- Ca2Ga2O5 (Ima2), Ca and Ga on each other's sites, charge: 0: ML-DFT (r2SCAN) antisite pair formation energy (nearby sites) 2.55 eV